ML-r²SCAN+rVV10 gives CH6ClN2LiO2 in Pmn21 a hole mass of 5.9 m_e.